Values estimated by a neural network for known or invented materials (not simulated directly):

Ba<sub>4</sub>BiO<sub>6</sub> [R-3c, rhombohedral] by ML-r²SCAN → colour CIELAB (L*) 44.6
Sr<sub>2</sub>MgIr<sub>2</sub> [C2/c, monoclinic] by ML-r²SCAN → colour CIELAB (L*) 73.2
CoGaAl<sub>2</sub> [R3m, rhombohedral] by ML-r²SCAN → colour CIELAB (L*) 76.0
HfTi<sub>4</sub>O [C2/c, monoclinic] by ML-r²SCAN → colour CIELAB (L*) 79.8
YPd8Au2 [C2/m] by ML-r²SCAN → colour CIELAB (L*) 80.9
Mg2PtAg2 [C2/m] by ML-r²SCAN → colour CIELAB (L*) 85.6
EuFe<sub>12</sub>Sn<sub>6</sub> [R-3m, rhombohedral] by ML-r²SCAN → colour CIELAB (L*) 77.6
Mn<sub>2</sub>Te [P-3m1, trigonal] by ML-r²SCAN+rVV10 → colour CIELAB (L*) 69.3
NdNa<sub>2</sub>Sn<sub>2</sub> [I4/mmm, tetragonal] by ML-r²SCAN → colour CIELAB (L*) 74.5
Sn<sub>3</sub>Sb<sub>2</sub> [Immm, orthorhombic] by ML-r²SCAN+rVV10 → colour CIELAB (L*) 92.3
La<sub>2</sub>Pt<sub>6</sub>SnB [I4mm, tetragonal] by ML-r²SCAN → colour CIELAB (L*) 78.8
Ti<sub>4</sub>ZrBiO<sub>2</sub> [P-6m2, hexagonal] by ML-r²SCAN → colour CIELAB (L*) 79.7
Zr<sub>13</sub>Co<sub>10</sub>Si<sub>7</sub> [Pbcn, orthorhombic] by ML-r²SCAN → colour CIELAB (L*) 78.2
Hf<sub>2</sub>Pt<sub>2</sub>Ga<sub>3</sub> [C2/m, monoclinic] by ML-r²SCAN → colour CIELAB (L*) 77.0
Cu<sub>5</sub>AuZn<sub>7</sub> [Imm2, orthorhombic] by ML-r²SCAN → colour CIELAB (L*) 88.9
Sr5Sn4 [C2/m] by ML-r²SCAN → colour CIELAB (L*) 74.1